## Sr2Cu3ZnSb4(211) surface (P-4m2)
ML-RPBE results
RPBE-calculated adsorption energy E_ads for CO: -0.5 eV

## Zn2TiSnN4(010) surface (Pmn2_1)
an ML model of the study of adsorption in HSE06+D4 (starting from r2SCAN+rVV10's structures) results
ΔE_S* (HSE06+D4): 0.2 eV

## EuZr(BO3)2(11-20) surface (R-3)
an ML model of the study of adsorption in HSE06+D4 (starting from r2SCAN's structures) results
adsorption energy E_ads of OH calculated using HSE06 with the D4 dispersion correction: -0.8 eV

## Co11Si10IrRh(001) surface (P-42m)
ML-RPBE results
ΔE_N (RPBE): 0.1 eV

## SnPd2Al (Fm-3m), (110) surface
ML-RPBE results
ΔE_H (RPBE): 0.0 eV

## FeCo5Ge2(100) surface (I4/mmm)
ML-RPBE results
ΔE_N (RPBE): -0.5 eV

## Mn5PrSe5(20-3) surface (C2/m)
ML-DFT (r2SCAN) results
CO adsorption energy (r2SCAN): -0.8 eV

## MnFe3Si8 (P4/mmm), (110) surface
ML-DFT (r2SCAN) results
Ead of H using r²SCAN: -0.5 eV

## LaAlF6(10-14) surface (R-3m)
ML-DFT (r2SCAN) results
H2O adsorption energy (r2SCAN): -1.0 eV

## NiPd8Cu2 (C2/m), (101) surface
ML-RPBE results
RPBE-calculated adsorption energy E_ads for CH3: 0.8 eV

## Rh3Pb2Sn(103) surface (P4/nmm)
ML-DFT (r2SCAN) results
Ead of O using r²SCAN: 0.8 eV

## BeZnSn2As4(100) surface (I-4)
ML-RPBE results
ΔE_H (RPBE): 0.1 eV

## Ni5ZnAl2(201) surface (Pbam)
an ML model of the study of adsorption in HSE06 (starting from r2SCAN's structures) results
adsorption energy E_ads of CO calculated with the HSE06 hybrid functional: -2.0 eV

## Na2Au(112) surface (I4/mcm)
an ML model of the study of adsorption in HSE06 (starting from r2SCAN's structures) results
adsorption energy E_ads of CO calculated with the HSE06 hybrid functional: -0.4 eV

## RbLi7Si2O8(110) surface (C2/m)
an ML model of the study of adsorption in HSE06 (starting from r2SCAN's structures) results
adsorption energy E_ads of OH calculated with the HSE06 hybrid functional: 1.4 eV

## AgMo6Te6(001) surface (Fmmm)
ML-RPBE results
RPBE-calculated adsorption energy E_ads for CO: -0.6 eV

## Mg3V5Si7Rh3(010) surface (P-1)
ML-RPBE results
ΔE_H (RPBE): -0.4 eV

## FeIn4Rh7(001) surface (P-1)
ML-RPBE results
ΔE_H (RPBE): -0.3 eV

## FeCo2ZnC (P4/mmm), (102) surface
ML-RPBE results
ΔE_O (RPBE): -0.3 eV

## MgNi6Si4(10-12) surface (P-6m2)
ML-RPBE results
ΔE_H (RPBE): -0.6 eV

## Mg3Cu11(013) surface (Immm)
ML-RPBE results
ΔE_H (RPBE): -0.2 eV

## Fe26Re6Ge18Te6Os3(10-10) surface (P-62m)
ML-DFT (r2SCAN) results
Ead of H using r²SCAN: -0.7 eV

## Na2Au5Sn3(110) surface (P-4m2)
ML-RPBE results
ΔE_H (RPBE): 0.1 eV

## BaSrAl2 (Cmcm), (201) surface
ML-RPBE results
RPBE-calculated adsorption energy E_ads for CO: -1.0 eV